Estimated by a model fitted to DFT

[ML-predicted HSE06] ZrO2 (P21/c), S on the O site paired with a O vacancy in the -2 charge state, monoclinic: long-range migration barrier = 3.1 eV